# A fitted model's guesses for possibly hypothetical materials

| Compound | Space group | Method | Remark | Minimum lattice thermal conductivity [W/m-K] |
|---|---|---|---|---|
| NaPF6 | R-3 | ML-DFT-r2SCAN | - | 0.75 |
| barium calcium vanadium oxide BaCa2V2O8 | R-3 | ML-DFT-r2SCAN | - | 1.2 |
| SrZrSn2 intermetallic | Cmcm | ML-DFT-r2SCAN | probably metallic, and in good metals electrons carry most of the heat | 0.51 |
| SrGa3Pd4 | I4/mmm | ML-DFT-r2SCAN | probably metallic, and in good metals electrons carry most of the heat | 0.62 |
| BaPd2Pt2 intermetallic | I4/mmm | ML-DFT-r2SCAN | probably metallic, and in good metals electrons carry most of the heat | 0.57 |
| magnesium rhenium tin germanide MgRe6SnGe5 | Cm | ML-DFT-r2SCAN | probably metallic, and in good metals electrons carry most of the heat | 0.9 |
| ON6 | P63/mmc | ML-DFT-r2SCAN | - | 0.76 |
| cobalt manganese oxide CoMn2O6 | C2/m | ML-r²SCAN+U+rVV10 | - | 1.4 |
| SrBF6 | I4/m | ML-DFT-r2SCAN | - | 0.76 |
| ScHf3Ti2 intermetallic | P-62m | ML-DFT-r2SCAN | probably metallic, and in good metals electrons carry most of the heat | 0.66 |
| bismuth cobalt manganese oxide Bi2CoMnO6 | C2/c | ML-r²SCAN+U+rVV10 | - | 1.1 |
| Hf6Al4Zn3Ga2Cu7Ir4 | P-4m2 | ML-DFT-r2SCAN | probably metallic, and in good metals electrons carry most of the heat | 0.9 |
| Ba9Sr3V12In28Pt4 | I4mm | ML-DFT-r2SCAN | probably metallic, and in good metals electrons carry most of the heat | 0.48 |
| La3TiSbN2 | P3 | ML-DFT-r2SCAN | probably metallic, and in good metals electrons carry most of the heat | 0.63 |
| Y2Zn2C | R-3m | ML-DFT-r2SCAN | probably metallic, and in good metals electrons carry most of the heat | 0.71 |
| BaSr3Ca4 intermetallic | Pmn21 | ML-DFT-r2SCAN | probably metallic, and in good metals electrons carry most of the heat | 0.26 |
| Y3AsN2 | I4/mmm | ML-r²SCAN+rVV10 | probably metallic, and in good metals electrons carry most of the heat | 1.1 |
| BaNi3 intermetallic | R-3m | ML-DFT-r2SCAN | probably metallic, and in good metals electrons carry most of the heat | 0.66 |
| LaSrSn | P4/nmm | ML-DFT-r2SCAN | probably metallic, and in good metals electrons carry most of the heat | 0.38 |
| calcium zirconium oxide Ca2ZrO4 | Cmmm | ML-DFT-r2SCAN | - | 1.4 |
| Bi2As2O5S | P-1 | ML-DFT-r2SCAN | - | 0.54 |
| Zn8InGa2Pd intermetallic | I41/amd | ML-DFT-r2SCAN | probably metallic, and in good metals electrons carry most of the heat | 0.67 |
| LaPd3 intermetallic | Pm-3m | ML-DFT-r2SCAN | probably metallic, and in good metals electrons carry most of the heat | 0.67 |
| HfOI2 | C2/m | ML-r²SCAN+rVV10 | - | 0.38 |
| sodium calcium hydride NaCaH3 | Pm-3m | ML-DFT-r2SCAN | - | 1.4 |
| lanthanum bismuth platinum silicide LaBi2Pt2Si2 | Immm | ML-DFT-r2SCAN | probably metallic, and in good metals electrons carry most of the heat | 0.48 |
| Sr3Ge2N2 | I4/mmm | ML-DFT-r2SCAN | probably metallic, and in good metals electrons carry most of the heat | 0.76 |
| BaCaZnSb2 | Cmc21 | ML-r²SCAN+rVV10 | - | 0.47 |
| Y6GaS2Se3 | C2/m | ML-DFT-r2SCAN | probably metallic, and in good metals electrons carry most of the heat | 0.77 |
| Sc2Cd3In4Se6O6 | P-42c | ML-r²SCAN+rVV10 | - | 0.63 |
| ZnTeS4 | P2/m | ML-r²SCAN+rVV10 | - | 0.61 |
| zinc beryllium sulfide ZnBeS2 | I-42d | ML-DFT-r2SCAN | - | 1.2 |